Rough figures, taken from calculations and perturbed at random

With approximate HSE06, we obtain for a Mg_Hf substitution next to W at a Hf site in monoclinic HfO2 (remark: some electrons of W_Hf(-3) may be the host's own) a binding energy at E_F = the conduction band's bottom of -0.6 eV. With approximate HSE06, we obtain for P at a site normally held by Si next to the B_C substitutional defect in beta-SiC a binding energy with pair and constituents neutral of 2.25 eV. Calculations on the Al_Si substitutional defect paired with the B-on-Si substitution at nearest-neighbour distance in HfSiO4 (I41/amd) with approximate HSE06 (remark: Al_Si–B_Si can rearrange into a lower defect) yield a binding energy for E_F pinned at mid-gap of -0.52 eV. Calculations on a complex of an Al atom occupying a Hf site and a C atom occupying an O site in HfZrO4 (Pc) (an ordered alloy) with approximate HSE06 (remark: the host may rearrange around C_O(+4)) yield a pair binding energy for a Fermi level at mid-gap of 2.77 eV.